According to ML-r2SCAN, MgGa3Cu6Rh2Au6 (C2) has an ε_2 at 5 eV excluding the intraband (Drude) term of 6.38. At the ML-r2SCAN level, C1 Ga5 Si3 (P6₃/mcm, no. 193) shows an ε_2 at 5 eV excluding the intraband (Drude) term of 7.82. According to ML-r2SCAN, Fe3 Pd1 Ru3 Zn6 (Cm, no. 8) has an ε_2 at 5 eV excluding the intraband (Drude) term of 7.33. At the ML-r2SCAN level, ScLaGa2 (Cmcm) shows an ε_2 at 5 eV excluding the intraband (Drude) term of 8.9. At the ML-r2SCAN level, Al1 Ba1 Ge1 (P6₃/mmc, no. 194) shows an ε_2 at 5 eV excluding the intraband (Drude) term of 7.00. At the ML-r2SCAN level, Fe4 La5 Sc1 (P4/mmm, no. 123) shows an ε_2 at 5 eV excluding the intraband (Drude) term of 5.47. At the ML-r2SCAN level, Ba1 La5 (P6̄2m, no. 189) shows an ε_2 at 5 eV excluding the intraband (Drude) term of 2.47. According to ML-r2SCAN, Ag3 As1 Ca2 Ge4 (P4̄m2, no. 115) has an ε_2 at 5 eV excluding the intraband (Drude) term of 6.33. At the ML-r2SCAN level, Cu9Pd3Rh4 (R3) shows an ε_2 at 5 eV excluding the intraband (Drude) term of 5.58. According to ML-r2SCAN, Ba2CuGa3Ag4 (P-4m2) has an ε_2 at 5 eV excluding the intraband (Drude) term of 4.78. According to ML-r2SCAN, Ag1 In1 Ir1 V1 (F4̄3m, no. 216) has an ε_2 at 5 eV excluding the intraband (Drude) term of 8.5. According to ML-r2SCAN+rVV10, Al2TeSe (I41/amd) has an ε_2 at 5 eV excluding the intraband (Drude) term of 8.8. According to ML-r2SCAN, Ca6 Ge4 Pd3 Si2 (Imm2, no. 44) has an ε_2 at 5 eV excluding the intraband (Drude) term of 6.40. According to ML-r2SCAN, YbCr6Os3Se2S12 (P2/m) has an ε_2 at 5 eV excluding the intraband (Drude) term of 8.7. At the ML-r2SCAN level, ScZn3 (Pnma) shows an ε_2 at 5 eV excluding the intraband (Drude) term of 8.6. At the ML-r2SCAN level, Ga3 Ir1 (P6₃/mmc, no. 194) shows an ε_2 at 5 eV excluding the intraband (Drude) term of 14.3. According to ML-r2SCAN, Nb1 Sc1 Zr14 (Amm2, no. 38) has an ε_2 at 5 eV excluding the intraband (Drude) term of 7.51. At the ML-r2SCAN level, Ag5 Pd8 (I4̄3m, no. 217) shows an ε_2 at 5 eV excluding the intraband (Drude) term of 4.82. According to ML-r2SCAN+rVV10, K2Zr10Ag5Te15 (Cmm2) has an ε_2 at 5 eV excluding the intraband (Drude) term of 9.5. According to ML-r2SCAN, C2 Ga1 Rh4 Sb1 (P6̄m2, no. 187) has an ε_2 at 5 eV excluding the intraband (Drude) term of 10.5. At the ML-r2SCAN level, La14HfPt (Amm2) shows an ε_2 at 5 eV excluding the intraband (Drude) term of 3.92. According to ML-r2SCAN, Mo4 Pd1 Ta5 (P4/mmm, no. 123) has an ε_2 at 5 eV excluding the intraband (Drude) term of 17.7. At the ML-r2SCAN level, Al3 Au4 La2 Pd1 (P4̄m2, no. 115) shows an ε_2 at 5 eV excluding the intraband (Drude) term of 7.40. According to ML-r2SCAN, Rh1 Si1 Tb1 (P6̄2m, no. 189) has an ε_2 at 5 eV excluding the intraband (Drude) term of 8.7. According to ML-r2SCAN, Co1 P1 Pd1 (P4/nmm, no. 129) has an ε_2 at 5 eV excluding the intraband (Drude) term of 8.5. According to ML-r2SCAN, Ag2 Mg4 Zn1 (R3̄m, no. 166) has an ε_2 at 5 eV excluding the intraband (Drude) term of 1.61. According to ML-r2SCAN, Nb2Ti3Si4 (P-4m2) has an ε_2 at 5 eV excluding the intraband (Drude) term of 11.9. According to ML-r2SCAN, Ir1 P1 Sr1 (P2₁3, no. 198) has an ε_2 at 5 eV excluding the intraband (Drude) term of 5.15. According to ML-r2SCAN, Ag4 Ba1 Zn2 (I4/mmm, no. 139) has an ε_2 at 5 eV excluding the intraband (Drude) term of 4.02. According to ML-r2SCAN+rVV10, Ca6PtSb2 (P-62m) has an ε_2 at 5 eV excluding the intraband (Drude) term of 6.57. According to ML-r2SCAN, MgAuH (F-43m) has an ε_2 at 5 eV excluding the intraband (Drude) term of 3.72. At the ML-r2SCAN level, Ba2 In1 Rh3 Sn4 (P4̄m2, no. 115) shows an ε_2 at 5 eV excluding the intraband (Drude) term of 6.93.